ML-r²SCAN+rVV10 predicts that amorphous Sn20Te54Se26 (at.%) (remark: a learned potential made the glass) has a density of 5.55 g/cm³.
ML-r²SCAN+rVV10 gives amorphous Ta50Mg30Cu20 oxide (remark: a learned potential made the glass) a density of 6.78 g/cm³.